# Properties predicted by machine learning for possibly hypothetical materials (not simulated directly)

compound	space group	system	functional	remark	result
hexagonal Ba3Fe2O9W	No. 186	-	ML-r2SCAN+U shifted to the HSE06 gap	-	long-wavelength refractive index 2.15
monoclinic PuSb2H2CSe2O4	No. 5	-	ML-r2SCAN meta-GGA	-	ratio of bulk modulus to shear modulus 1.72
tetragonal Al4In2P3Sb3	No. 88	-	ML-r2SCAN+rVV10 and r2SCAN	-	mean longitudinal optical phonon energy 34.0 meV
cubic Fe10InMn2Pt4Sc	No. 225	-	ML-r2SCAN meta-GGA	-	Fermi-level DOS including spin-orbit effects 0.65 per eV per atom
Cs2MgSiTe4	P2/c	-	ML-r2SCAN+rVV10	-	net spin moment 0.000 μ_B/atom
Ca2LaInTe4	Cmmm	-	ML-r2SCAN meta-GGA	-	density ρ 5.03 g/cm3
orthorhombic AlAu2Zn	No. 59	-	ML-r2SCAN meta-GGA	-	interband part of Im ε(ω) at a photon energy of 0.75 eV 28.8
monoclinic AgCa5O6(111) surface	No. 12	from the bulk band edges	ML-HSE06 hybrid DFT	-	E_vac − E_CBM 2.86 eV
rhombohedral KPd2S3	No. 166	-	ML-r2SCAN+rVV10 shifted to the HSE06 gap	-	threshold energy for direct absorption of 10 per micrometer 2.02 eV
cubic Au7Ni	No. 225	-	ML-r2SCAN meta-GGA	-	Debye velocity 1.29 km s⁻¹
Sr3La2BiAs6	C2/m	-	ML-r2SCAN+rVV10	-	ε1 at 633 nm 5.5
MgHgZn2Se4	I-42m	(100) surface, from the bulk band edges	ML-r2SCAN+rVV10	-	E_vac − E_CBM 4.58 eV
melt-quenched amorphous Zr10Si23As11Te56	-	-	ML-r2SCAN+rVV10	a learned potential made the glass	average bond length 2.574 Å
monoclinic Ba6K2O42Pb10Sc5Ta3	No. 12	-	ML-r2SCAN meta-GGA	-	cohesive energy of the solid 5.36 eV atom⁻¹
KAlGe3O8	Cm	-	ML-r2SCAN meta-GGA	-	net spin moment 0.000 μ_B/atom
Ca2MnO3(AsO4)	Cm	-	ML-r2SCAN+U	-	MFA critical temperature Tc 7.3 K
orthorhombic Co2Rh7Sn3	No. 65	-	ML-r2SCAN meta-GGA	-	reflectance at 650 nm 62.9 %
Fe2OSe2	C2/m	-	ML-r2SCAN shifted to the HSE06 gap	-	birefringence Δn at long wavelengths 0.65
NiSi3	P21/m	-	ML-r2SCAN meta-GGA	-	lowest plasmon frequency 19.6 eV
tetragonal CaGaGeSn	No. 129	-	ML-r2SCAN meta-GGA	-	reflectance at 550 nm 63.8 %
trigonal GaGeP	No. 156	at 300 K	ML-r2SCAN meta-GGA	-	heat-capacity-weighted anharmonic linewidth-to-frequency ratio in percent 0.49
melt-quenched amorphous (SnO2)0.632(Al2O3)0.149(ZnO)0.218	-	-	ML-r2SCAN+rVV10	a learned potential made the glass	mean number of nearest neighbours around a cation 5.31
cubic GaHfTa2	No. 225	-	ML-r2SCAN meta-GGA	-	SOC-corrected formation energy -0.06 eV atom⁻¹
monoclinic CeNa2Te4Y	No. 10	-	ML-r2SCAN+rVV10 shifted to the HSE06 gap	-	predicted blueshift of the absorption onset from the bandgap 0.534 eV